GaSbS4 [P-1] (at 300 K) was studied in ML-r2SCAN+rVV10, where its lattice component of thermal conductivity (κl) equals 2.00 W m-1 K-1.